{"formula": "orthorhombic YBeGaSn", "sg": "Pmmm", "xc": "ML-r2SCAN", "resistivity–mean free path product along the worst axis [×10⁻¹⁶ Ω m²]": 13.8}
{"formula": "orthorhombic Mo₆Mn₅Ru", "sg": "Immm", "xc": "ML-r2SCAN", "resistivity–mean free path product along the worst axis [×10⁻¹⁶ Ω m²]": 16.2}
{"formula": "Sb5Sr", "sg": "P4/mmm", "xc": "ML-r2SCAN", "resistivity–mean free path product along the worst axis [×10⁻¹⁶ Ω m²]": 19.7}
{"formula": "HfTi5Au6", "sg": "Immm", "xc": "ML-r2SCAN", "resistivity–mean free path product along the worst axis [×10⁻¹⁶ Ω m²]": 17.5}
{"formula": "hexagonal CaNi₆Si₄", "sg": "P-6m2", "xc": "ML-r2SCAN", "resistivity–mean free path product along the worst axis [×10⁻¹⁶ Ω m²]": 19.8}
{"formula": "trigonal BaMgGe₂W₂", "sg": "P-3m1", "xc": "ML-r2SCAN", "resistivity–mean free path product along the worst axis [×10⁻¹⁶ Ω m²]": 81}
{"formula": "hexagonal W₅Tc₆", "sg": "P6₃/mcm", "xc": "ML-r2SCAN", "resistivity–mean free path product along the worst axis [×10⁻¹⁶ Ω m²]": 14.2}
{"formula": "orthorhombic CaAg₂TeSe₄", "sg": "Imma", "xc": "ML-r2SCAN", "resistivity–mean free path product along the worst axis [×10⁻¹⁶ Ω m²]": 107}
{"formula": "tetragonal LaY₄Bi₃Pd₂Au₉", "sg": "I4/mmm", "xc": "ML-r2SCAN", "resistivity–mean free path product along the worst axis [×10⁻¹⁶ Ω m²]": 46.0}
{"formula": "MnOPd14", "sg": "Amm2", "xc": "ML-r2SCAN", "resistivity–mean free path product along the worst axis [×10⁻¹⁶ Ω m²]": 16.3}
{"formula": "monoclinic Al₄Au₃Ga₂", "sg": "C2/m", "xc": "ML-r2SCAN", "resistivity–mean free path product along the worst axis [×10⁻¹⁶ Ω m²]": 16.6}
{"formula": "SrAl2Zn3Ga2Fe9", "sg": "P-31m", "xc": "ML-r2SCAN", "resistivity–mean free path product along the worst axis [×10⁻¹⁶ Ω m²]": 31.3}
{"formula": "hexagonal ZnSi₄Pt", "sg": "P6/mmm", "xc": "ML-r2SCAN", "resistivity–mean free path product along the worst axis [×10⁻¹⁶ Ω m²]": 23.6}
{"formula": "tetragonal Pt₂VIr₄Si₃", "sg": "P-4m2", "xc": "ML-r2SCAN", "resistivity–mean free path product along the worst axis [×10⁻¹⁶ Ω m²]": 58}
{"formula": "Ba3Ag4Ge4", "sg": "Immm", "xc": "ML-r2SCAN", "resistivity–mean free path product along the worst axis [×10⁻¹⁶ Ω m²]": 33.2}
{"formula": "Mg8TaPdW", "sg": "P-1", "xc": "ML-r2SCAN", "resistivity–mean free path product along the worst axis [×10⁻¹⁶ Ω m²]": 28.6}
{"formula": "tetragonal NbBePd₂", "sg": "P4/mmm", "xc": "ML-r2SCAN", "resistivity–mean free path product along the worst axis [×10⁻¹⁶ Ω m²]": 11.9}
{"formula": "monoclinic La₆Sn₃TeSe₂", "sg": "C2/m", "xc": "ML-r2SCAN+rVV10", "resistivity–mean free path product along the worst axis [×10⁻¹⁶ Ω m²]": 105}
{"formula": "Ba3Cu9Ni2", "sg": "Immm", "xc": "ML-r2SCAN", "resistivity–mean free path product along the worst axis [×10⁻¹⁶ Ω m²]": 32.5}
{"formula": "In2Sn5Mo3W42", "sg": "P4/mmm", "xc": "ML-r2SCAN", "resistivity–mean free path product along the worst axis [×10⁻¹⁶ Ω m²]": 40.1}
{"formula": "tetragonal FeCo₂Cd", "sg": "P4₂/mcm", "xc": "ML-r2SCAN", "resistivity–mean free path product along the worst axis [×10⁻¹⁶ Ω m²]": 14.5}
{"formula": "orthorhombic CoYGa₂", "sg": "Cmcm", "xc": "ML-r2SCAN", "resistivity–mean free path product along the worst axis [×10⁻¹⁶ Ω m²]": 20.0}
{"formula": "tetragonal ErTiAu₄Ga₂", "sg": "P4/mmm", "xc": "ML-r2SCAN", "resistivity–mean free path product along the worst axis [×10⁻¹⁶ Ω m²]": 17.6}
{"formula": "tetragonal Y₃Sb₂Ge₂", "sg": "P4/nmm", "xc": "ML-r2SCAN", "resistivity–mean free path product along the worst axis [×10⁻¹⁶ Ω m²]": 77}